Rough figures, taken from calculations and perturbed at random

Task: estimate the approximate r2SCAN meta-GGA result for diffusion of interstitial In in CdTe (charge state +1).
Answer: three-dimensional migration energy 1.18 eV

Q: What does approximate HSE06 hybrid DFT give for Si incorporated on the Hf sublattice next to a vacant O site in monoclinic HfO2 (remark: some electrons of Si_Hf–v_O(-4) may be the host's own)?
A: The (4-/2-) CTL above the VBM is 5.55 eV.

Task: estimate the approximate HSE06 hybrid DFT result for Sn on In's site next to interstitial O in bixbyite In2O3 (space group Ia-3).
Answer: association energy (positive = bound) for Fermi level at the conduction band minimum 1.33 eV

Task: estimate the approximate HSE06 hybrid DFT result for Ga incorporated on the Mg sublattice next to a vacant Mg site in MgO.
Answer: association energy (positive = bound) for Ga_Mg^• + Vac_Mg′ → (Ga_Mg–Vac_Mg)^× 0.34 eV

Q: What does approximate r2SCAN meta-GGA give for diffusion of interstitial He in Ag?
A: The three-dimensional migration energy is 0.2 eV.

Q: What does approximate HSE06 hybrid DFT give for diffusion of interstitial Si in ZnTe (charge state 0)?
A: The three-dimensional migration energy is 0.47 eV.

Q: What does approximate HSE06 hybrid DFT give for Ru migration by the interstitial mechanism in ZrO2 (space group P21/c) (monoclinic, charge +4, unpaired electrons: 2)?
A: The migration barrier height along [1 0 1] is 2.65 eV.

Q: What does approximate HSE06 hybrid DFT give for N incorporated on the O sublattice next to Si incorporated on the Y sublattice in cubic Y2O3 (remark: N_O–Si_Y(+5) has rearranged away from the named sites; N_O–Si_Y(+5) may not be converged)?
A: The (4+/5+) CTL above the VBM is 0.48 eV.

Q: What does approximate HSE06 hybrid DFT give for Cl incorporated on the C sublattice next to a vacant Si site in 4H-SiC?
A: The (-/0) CTL above the VBM is 1.27 eV.

Q: What does approximate r2SCAN meta-GGA give for H migration by the interstitial mechanism in Ge (space group Fd-3m) (diamond-cubic, charge -1)?
A: The three-dimensional migration energy is 0.77 eV.

Task: estimate the approximate r2SCAN meta-GGA result for diffusion of interstitial Mg in rutile SnO2 (charge state +2).
Answer: migration barrier height along [0 0 1] 0.2 eV

Q: What does approximate HSE06 hybrid DFT give for diffusion of interstitial Sb in rhombohedral YOF (charge state -1) (remark: In r2SCAN the search met a form with two or more host atoms on other elements' sites, 1.8 eV under the path's top)?
A: The E_m in the (0 0 1) plane is 1.97 eV.